Estimates for ideal, clean interfaces

ML-r2SCAN+rVV10 run on P63/m Si3N4(10-10) covered by Fm-3m ThP(100) (remark: this method failed a lab check: work of separation) finished: ideal work of separation = 2.05 J/m2
ML-r2SCAN+rVV10 run on P-3m1 CaMg2As2(0001) covered by F-43m ZnS(110) finished: ideal work of separation = 0.77 J/m2
ML-r2SCAN+rVV10 run on R-3m RbLaO2(10-14) covered by P6/mmm ScB2(10-11) (remark: this method failed a lab check: work of separation) finished: ideal work of separation = 0.85 J/m2
ML-r2SCAN+rVV10 run on C2/m HgCdO2(11-1) covered by P-62m Pd2Ge(10-10) (remark: this method failed a lab check: work of separation) finished: ideal work of separation = 1.88 J/m2
ML-r2SCAN+rVV10 run on F-43m HoAuSn(110) covered by Fd-3m NdPt2(111) (remark: this method failed a lab check: work of separation) finished: ideal work of separation = 2.73 J/m2
ML-r2SCAN+rVV10 run on Fm-3m HoTe(100) on P63/mcm Zr5Al3C(10-10) finished: ideal work of separation = 1.57 J/m2
ML-r2SCAN+rVV10 run on Fm-3m HoN(100) covered by Fm-3m TiN(100) (remark: this method failed a lab check: work of separation) finished: ideal work of separation = 1.24 J/m2
ML-r2SCAN+rVV10 run on Fdd2 PtF4(010) covered by P63/mmc Ta4AlC3(0001) (remark: this method failed a lab check: work of separation) finished: ideal work of separation = 5.73 J/m2